Surrogate-model predictions

- monoclinic ZrO2 (P21/c), Al_Zr-Na_i pair: ML-estimated HSE06 (remark: shallow levels aren't counted) ε(+1/0) above the valence band maximum 0.7 eV
- In2O3 (Ia-3), Se on O moving with a neighbouring V_O carrying total charge 0, bixbyite: ML-r2SCAN activation energy for migration 2.87 eV
- wurtzite BeO, substitutional Hf on the Be site and the Hf-on-Be substitution side by side: estimated HSE06 (remark: shallow levels aren't counted) location of ε(0/-1) above the valence band edge 8.26 eV
- 4H-SiC, Sn at a site normally held by C directly beside Sc occupying one Si site: surrogate HSE06 (remark: shallow levels aren't counted) 0/-1 level, VBM-referenced 1.55 eV
- zinc-blende ZnS, vacancy-assisted Zr on Zn sites (with V_Zn) [0]: ML-HSE06 kinetic barrier to long-range diffusion 1.72 eV
- quartz (SiO2) (P3221), complex of substitutional Li on the Si sublattice and Lu replacing a Si atom: ML-HSE06 (remark: shallow levels aren't counted) -3/-4 level, VBM-referenced 5.4 eV
- sinoite (Si2N2O), F on N's site next to Hf on Si's site: ML-estimated HSE06 binding energy for F_N(0) + Hf_Si(0) → F_N–Hf_Si(0) 1.09 eV
- GaN, vacancy-mediated As_N (V_N partner) with charge +3, wurtzite: ML-r2SCAN hopping barrier for long-range diffusion 3.26 eV